Surrogate-model predictions

orthorhombic HfO2 [Pca21], Lu-on-Hf substitution next to an Y-on-Hf substitution by ML-estimated HSE06 (remark: shallow levels aren't counted) => transition level above valence band (0/-2) 1.02 eV
3C-SiC, P_i diffusion, singly negative by ML-predicted r2SCAN => migration barrier 1.7 eV